About these data: all values are estimated by a machine-learned model of the named method and are neither calculated nor measured. Some random noise has been added.

For the E$_{bind}$ (neutral pair from neutral constituents, positive = bound) of Fe on Si's site next to O on Si's site in diamond cubic Si (Fd-3m), surrogate HSE06 yields about 1.8 eV.
We consider the vacancy-centred Al4V cluster in silicon-I with the Cu_i defect attached, for which the surrogate HSE06 interstitial trapping energy (energy before capture minus energy after, neutral charge states throughout) is 1.81 eV.
The surrogate HSE06 number for the association energy (isolated defects minus complex) for neutral pair from neutral constituents of As on Ge's site next to Y on Ge's site in zinc-blende SiGe (F-43m, an ordered alloy) is about 1.5 eV.
The surrogate HSE06 number for the incremental interstitial binding energy of an extra F atom between lattice sites held at a single Al3V defect in α-germanium (remark: all defects neutral) is about 3.07 eV.
Using surrogate HSE06, we find that the sequential binding energy (energy with which the preformed neutral cluster holds one further neutral interstitial) for the complex formed when a single B interstitial joins a vacant site bordered by three Mg in substitutional positions in germanium (Ge) is about 2.2 eV.
Modelling a vacancy with one Bi and two Ga on neighbouring lattice sites in diamond cubic Si (Fd-3m) with surrogate HSE06, one finds that the total complex binding energy (summed formation energies of the neutral constituents minus that of the neutral cluster) is 4.78 eV.
The binding energy (positive if they attract) (between neutral defects) for the Cr–Sn complex (Cr_Ge–Sn_Si) in zincblende Si₀.₅Ge₀.₅ (F4̄3m, alloy with ordered site occupancy), according to surrogate HSE06, is 0.4 eV.
Estimated E$_{b}$ for neutral pair from neutral constituents (positive if bound) for the complex formed by a bromine-on-germanium substitution and a nitrogen-on-silicon substitution in zinc-blende Si$_{0.5}$Ge$_{0.5}$ (#216, alloy with ordered site occupancy) (surrogate HSE06): 2.6 eV.
For silver on the silicon site neighboring calcium on the silicon site in zinc-blende Si0.5Ge0.5 (F-43m, #216, ordered mixed crystal), surrogate HSE06 gives the binding energy of the complex (> 0 is attractive) for neutral defects as about 0.7 eV.
The predicted binding energy of the complex for neutral defects (energy cost of separating the pair) for a pair made of ruthenium at an interstitial site and substitutional hydrogen in Ge, using surrogate HSE06, is 2.5 eV.
For a complex of one vacancy and two In and two Zn on adjoining lattice sites in diamond cubic silicon, the total neutral-cluster binding energy expected from surrogate HSE06 is 6.9 eV.
The surrogate HSE06 result for the E$_{bind}$ (positive means attraction) for neutral defects of Cu on Ge's site next to Sb on Ge's site in diamond-cubic Ge (Fd-3m) is about 1.5 eV.
[surrogate HSE06] The binding energy Eb for neutral defects (energy released on pairing) for interstitial Cl next to interstitial C in Si is 0.86 eV.
At the surrogate HSE06 level, the binding energy Eb (neutral pair from neutral constituents, positive if bound) for C on Si's site next to Cr on Si's site in diamond cubic Si (Fd-3m) is about 1.13 eV.
As for a defect pair of a substitutional As impurity at the Ge site and a substitutional O impurity at the Ge site in zincblende SiGe (F4̄3m, no. 216, long-range-ordered alloy), the pair binding energy for neutral pair from neutral constituents (positive = bound) with surrogate HSE06 comes out at 0.3 eV.
The predicted pairing energy for neutral defects (energy cost of separating the pair) for Ca on Ge's site next to interstitial Zr in zinc-blende SiGe (F-43m, an ordered alloy), using surrogate HSE06, is 2.6 eV.
For interstitial Hf complexed with interstitial vanadium in diamond-cubic Ge, surrogate HSE06 gives the binding energy (positive if they attract) (between neutral defects) as 1.8 eV.
With surrogate HSE06, the incremental binding energy (separate cluster and interstitial minus the combined complex, all neutral) for the complex formed when an extra F atom between lattice sites joins the vacancy-centred Si3V cluster in Ge is 2.01 eV.
